formula, symmetry, theory, result
trigonal Sr3S2Se, "P-3m1, trigonal", ML-r2SCAN + spin-orbit coupling, magnitude of the conduction-band spin splitting 0.0 meV
SrYCuS3, Cmcm, ML-r2SCAN, valence-band density-of-states effective mass 1.59 m₀